Sb (0001)/Ta₃N₅ (110) interface
functional: ML-r2SCAN+rVV10 with HSE06 band edges
electron barrier: 0.6 eV

stack with Ho oxide between amorphous SiO₂ and amorphous HfO₂
functional: ML-r2SCAN
remark: a learned potential made the glass; this method failed a lab check; the HfO2 is largely crystalline
threshold shift: -0.34 V

Bi7 Nb1 O18 Ta2 in P1, interstitial hydrogen
functional: an ML model of the study of a defect (r2SCAN, against HSE06's band edges)
remark: further charges may be stable
defect's formation energy in mid-gap, under the growth that favours it: 0.2 eV

Cmc21 Si2N2O(100) on I41/amd ZrSiO4(110)
functional: ML-r2SCAN+rVV10 with HSE06 band edges
valence offset (film less substrate): 1.5 eV

Co1 Cu2 S1 Se2 (0001) in P3̄m1
functional: ML-r2SCAN
work function: 5.2 eV

Ca1 La2 O6 Ti1 in P2₁/c
functional: ML-r2SCAN
static dielectric constant: 37

Cl2 H3 O6 S3 Ta1 (011̄1) in P3m1, from the bulk band edges
functional: ML-r2SCAN+rVV10
ionization energy: 7.3 eV

CsInF4·2H2O in C2/c
functional: ML-r2SCAN
shear modulus: 12 GPa

PbTe3O7 in P21/c
functional: ML-HSE06
electronic permittivity: 4.5

crystalline Hf₃Tl gate electrode on HfO₂
functional: ML-r2SCAN
remark: a learned potential made the glass; this method failed a lab check
effective work function: 3.6 eV

Mn1 Nb2 S4 in P2/m
functional: ML-HSE06
predicted band gap: 0.0 eV

ordered Hf₀.₁₂₅Zr₀.₈₇₅O₂ (011) in P1
functional: ML-r2SCAN
surface energy: 1.4 J/m²